monoclinic HfZrGeO$_{6}$ [P2$_{1}$/c, #14]
functional: ML-r²SCAN
shear modulus G: 89 GPa

monolayer PtS2 on Cd(10-10)
functional: ML-r2SCAN+rVV10 with HSE06 band edges
remark: this method failed a lab check
Φ$_{Bn}$: 0.72 eV

trigonal Eu$_{9}$Sb$_{2}$Te$_{6}$ [P$\bar{3}$1m, #162], neutral tellurium vacancy, tellurium chemical potential at its upper limit
functional: ML-r2SCAN+rVV10
E$_{f}$: 4.48 eV

BP (001) covered by MgB$_{2}$
functional: ML-r²SCAN
γ$_{int}$: 1.39 J/m²

cubic Cs$_{2}$Sn$_{2}$S$_{3}$ [P2$_{1}$3, #198], (100) slab
functional: ML-r2SCAN+rVV10
ionization potential (IP): 3.85 eV

trigonal MgNi$_{9}$O$_{10}$ [P3m1, #156]
functional: ML-r2SCAN+U and HSE06
static dielectric constant ε$_{0}$: 11.0

CdS0.625Te0.375/Cd0.25Mg0.75Se0.25Te0.75 on Zn0.3125Mg0.6875Te(001)
functional: ML-HSE06 + SOC
remark: this method failed a lab check
CBO (second layer relative to the first layer): 0.97 eV

amorphous (ZnO)$_{0.51}$(SnO$_{2}$)$_{0.49}$
functional: ML-r2SCAN+rVV10
remark: a learned potential made the glass
density: 6.24 g/cm3

triclinic P$_{4}$O$_{7}$ [P$\bar{1}$, #2]
functional: ML-HSE
remark: without LO-TO splitting
top zone-centre optical mode: 1256 cm^-1

TiO$_{2}$ (101) (I4$_{1}$/amd)/CuBS$_{2}$ (101) heterojunction
functional: ML-r2SCAN+rVV10 with HSE06 band edges
VBO (film relative to the substrate): -2.67 eV

orthorhombic CaPd$_{2}$Zn$_{5}$ [Immm, #71]
functional: ML-r²SCAN
formation enthalpy: -0.39 eV/atom

hexagonal Y$_{6}$Zn$_{3}$In$_{2}$Ni$_{6}$Sn [P6$_{3}$/mmc, #194]
functional: ML-r²SCAN
estimated band gap: 0.00 eV

rhombohedral Ti$_{3}$RhS$_{8}$ [R$\bar{3}$m, #166]
functional: ML-r2SCAN+rVV10
compression modulus: 41.0 GPa

W2Te3 [P63/mmc], (11-28) surface
functional: ML-RPBE
energy of chlorine adsorption with the revised Perdew–Burke–Ernzerhof (RPBE) functional: -0.40 eV

a-Nb$_{2}$O$_{5}$ deposited on Si$_{3}$Ge
functional: ML-r2SCAN with hybrid band edges
remark: a learned potential made the glass; this method failed a lab check
electron tunneling barrier: 0.30 eV

monoclinic Sr$_{8}$Nd$_{3}$Mg$_{8}$Bi$_{3}$O$_{25}$ [Pm, #6]
functional: ML-r2SCAN+U
compression modulus: 112 GPa

BL ZnAsS$_{3}$
functional: ML-r2SCAN+rVV10
remark: this method failed a lab check
work of separation: 0.268 J/m²

KTa0.25Sb0.75O3/PbTiO3 on Sr0.5Pb0.5Zr0.25Ge0.75O3(001)
functional: an ML model of a dielectric-dependent hybrid + SOC
remark: this method failed a lab check
VBO (first layer relative to the second layer): -1.84 eV

monoclinic Zr$_{3}$Ta$_{8}$Se$_{3}$S [C2/m, #12], (001) slab
functional: ML-rev-vdW-DF2
surface formation energy: 0.70 J/m²

hexagonal Mn [P6$_{3}$/mmc, #194], dilute-limit Cu incorporation
functional: ML-r²SCAN
dissolution energy from the elemental solute: -0.01 eV

CsTlTe2 [C2/c]
functional: ML-r2SCAN+rVV10
remark: without LO-TO splitting
top zone-centre optical mode: 156 cm^-1

Bi$_{0.5}$Y$_{0.5}$ScO$_{3}$/BaTiO$_{3}$ heterojunction on a (001) YInO$_{3}$ substrate
functional: an ML model of a dielectric-dependent hybrid + SOC
remark: this method failed a lab check
CBO (second layer relative to the first layer): -1.63 eV

monoclinic Rh$_{4}$Al$_{2}$O$_{9}$ [P2$_{1}$/c, #14], aluminum vacancy
functional: ML-HSE
remark: further charges may be stable
(+/0) defect level above the top of the valence band: 0.31 eV

orthorhombic RbPrZnTe$_{3}$ [Cmcm, #63]
functional: ML-r2SCAN+rVV10
remark: 4f levels left out
estimated band gap: 1.62 eV

Th5Ir6Os3Pb3W9 [P21/c]
functional: ML-r²SCAN
Drude plasma frequency: 2.09 eV

Al (111) on top of SiO$_{2}$ (110) (rutile structure)
functional: ML-r2SCAN+rVV10 with HSE06 band edges
Φ$_{Bn}$: 3.02 eV

Al$_{0.9375}$Ga$_{0.0625}$As$_{0.375}$Sb$_{0.625}$/In$_{0.25}$Al$_{0.5}$Ga$_{0.25}$Sb heterojunction on a (001) InAs substrate
functional: ML-HSE06 + SOC
remark: this method failed a lab check
VBO (first layer relative to the second layer): -0.43 eV

monoclinic Na$_{5}$La$_{6}$Sc$_{2}$As$_{3}$O$_{22}$ [P2$_{1}$/c, #14], for T = 300 K
functional: ML-r²SCAN
isotopically pure lattice thermal conductivity: 2.36 W/mK

CsCuZrSe2S [Cmcm], As on Se's site, in the growth that favours it most
functional: ML-r2SCAN with HSE06 band edges
remark: further charges may be stable
E$_{form}$ (E$_{F}$ at midgap): 0.79 eV

MgSe (100)/Sb$_{2}$S$_{3}$ (101) heterojunction, coincidence cell 2
functional: ML-r2SCAN+rVV10 with HSE06 band edges
VBO (film relative to the substrate): 0.61 eV

LaI2Cl [I4/m]
functional: ML-HSEsol
formation enthalpy: -2.06 eV/atom

P4/nmm WO3(001) on P4/nmm SrHCl(001)
functional: ML-r2SCAN+rVV10 with HSE06 band edges
VBO (film relative to the substrate): -1.67 eV